ML-r²SCAN+rVV10 with HSE06 band edges gives LaRu$_2$(100) (Fd$\bar{3}$m) on an Al$_2$O$_3$(100) (C2/m) substrate (remark: this method failed a lab check) an electron barrier of 1.85 eV.

ML-RPBE predicts that the (10-12) surface of V3GaB8 (P-6m2) has an adsorption energy of OH by RPBE of -1.11 eV.

ML-r²SCAN+rVV10 gives K$_2$U$_2$AlCu$_2$AsSe$_9$ (P1) a hole mass of 3.8 m_e.

ML-r²SCAN+rVV10 gives 1L-WSi$_2$N$_4$ on a Pt(100) electrode a unrelaxed work of separation of 0.59 J/m².

ML-HSE06 with spin–orbit coupling gives the In$_x$Ga$_{1-x}$As (x = 0.4375)/InP interface on GaAs(001) (remark: this method failed a lab check) an electron barrier from the first layer into the second of 0.19 eV.

ML-r2SCAN predicts that a-N$_{26}$Si$_{74}$ (mass density 2.443 g cm⁻³) (remark: a learned potential made the glass) has a static dielectric constant of 14.6.

ML-r²SCAN with HSE06 band edges gives SiGe(110) with a MgB$_2$ overlayer (remark: this method failed a lab check) an electron barrier of 0.71 eV.

ML-r²SCAN+rVV10 predicts that amorphous As79B12Y9 oxide (remark: a learned potential made the glass) has a formation energy of -1.80 eV/atom.

ML-HSE06 with spin–orbit coupling gives the Al$_x$Ga$_{1-x}$As (x = 0.1875)/GaAs$_{1-x}$P$_x$ (x = 0.5) interface on AlP(001) (remark: this method failed a lab check) a hole barrier from the first layer into the second of 0.21 eV.

ML-HSE06 with spin–orbit coupling gives In0.4375Al0.5625As/GaSb on GaAs(001) (remark: this method failed a lab check) a hole barrier from the first layer into the second of -1.31 eV.

ML-r²SCAN+rVV10 with HSE06 band edges gives Fm-3m Co2MnSi(111) on P2/c InNbO4(010) (remark: this method failed a lab check) an electron barrier of 0.99 eV.

ML-r2SCAN gives NaSc4V3O12 (No. 122) (remark: without LO-TO splitting) a highest zone-center phonon frequency of 752 cm-1.

ML-r2SCAN predicts that crystalline NbPd deposited on amorphous ZrO$_2$, with 4.5 interfacial O atoms per nm² (remark: a learned potential made the glass; this method failed a lab check) has an effective work function of 4.08 eV.

ML-r²SCAN+rVV10 predicts that R-3m B6O(0001) on F-43m ZnSe(110) (remark: this method failed a lab check) has a work of separation of 1.77 J/m².

ML-HSE06 predicts that Zr7VNi8As8 (Pm) has an estimated band gap of 0.00 eV.

ML-r2SCAN predicts that the (Zr_S + S_Zr) defect complex in Zr$_2$S (P6$_3$/mmc) (charge: 0) has an energy to exchange two nearby atoms of 6.94 eV.

ML-r²SCAN+rVV10 gives 1L-SnSe on a Nb(110) electrode a unrelaxed work of separation of 4.10 J/m².

ML-r2SCAN predicts that Y$_{30}$Th$_5$Te$_{24}$Se$_{16}$ (Fm$\bar{3}$m) has a shear modulus of 33.5 GPa.

ML-r2SCAN gives a (11$\bar{1}$)-oriented Co$_3$CuGa$_4$ surface (Pm) a work function of 4.56 eV.

ML-r²SCAN+rVV10 predicts that C$_5$H$_4$N$_2$O$_5$Sr (P2$_1$/c) has a hole mass of 9.2 m_e.

ML-r²SCAN+rVV10 predicts that a (010)-oriented Sn$_2$Nb$_2$O$_5$ surface (Pma2) has a surface energy of 0.44 J/m2.

ML-r2SCAN gives amorphous Si51Ta39Y10 oxide (remark: a learned potential made the glass) an estimated gap with tail states of 3.97 eV.

ML-r²SCAN+rVV10 with HSE06 band edges predicts that WB(001) (I4$_1$/amd) on a Ca$_2$Ga$_2$O$_5$(010) (Ima2) substrate (remark: this method failed a lab check) has an electron barrier of 0.97 eV.

ML-r2SCAN predicts that HfZr$_2$Bi$_2$As$_4$O$_{18}$ (P$\bar{1}$) has a mean electron effective mass of 1.71 m_e.

ML-r²SCAN+rVV10 predicts that 1L-MoSi$_2$N$_4$ on a Pt$_3$Sn(111) electrode has a unrelaxed work of separation of 0.47 J/m².

ML-r2SCAN gives the (Mn_Si + Si_Mn) defect complex in LaMn$_4$Si$_2$ (Cmmm) (charge: 0) an energy to exchange two nearby atoms of 1.76 eV.

ML-r²SCAN+rVV10 gives a-HfO$_2$-ZrO$_2$-TiO$_2$-SiO$_2$ (molar ratio 36:31:19:14) (remark: a learned potential made the glass) a Young's modulus of 126 GPa.

ML-HSE06 with spin–orbit coupling predicts that the In$_x$Ga$_{1-x}$P (x = 0.6875)/In$_{0.1875}$Al$_{0.25}$Ga$_{0.5625}$As$_{0.4375}$P$_{0.5625}$ interface on Ge(110) (remark: this method failed a lab check) has a hole barrier from the first layer into the second of 0.01 eV.

ML-r2SCAN predicts that the (01-15) surface of LiFeO2 (R3m) has an adsorption energy of CH3 by r2SCAN of 0.42 eV.

ML-r2SCAN predicts that DyRu2Ge2 (No. 139) has a phonon-limited resistivity at 300 K of 19.2 μΩ cm.

ML-r²SCAN+rVV10 predicts that monolayer SnO on Nb2CS2 has a unrelaxed work of separation of 0.27 J/m².

ML-r2SCAN gives LiSiON (I4) (remark: without LO-TO splitting) a highest zone-center phonon frequency of 1060 cm-1.